Estimates, from a fitted model

# ML-estimated point of fusion [K]; ML-estimated highest zone-centre phonon frequency [cm-1]
CuGa₀.₈₉In₀.₁₁S₂ (I-42d) is 1400 372
Si₁₀Zr₁₁ is 2700 410
Eu₀.₉₈Ba₀.₀₂ is 1100 101
LaPd₂ is 1600 196
CCd₂ is 960 371
B6W2Se11S2 is 940 880
Ca₄H₄Ir (I4/m) is 1100 942
Ho5Ta3 (P4/ncc) is 1700 165
SrI3 is 790 138
Co₃Sc₂Se₂ is 1500 323
H₆Mo is 320 2260
BrIn₂MgSe₃ (F-43m) is 1100 301
P4H4Pd is 530 1926
potassium calcium fluoride is 1400 376
HfIn₂Na₂S₄Te₂ is 1100 359
K₀.₀₆Cs₀.₉₄Cl (Fm-3m) is 910 126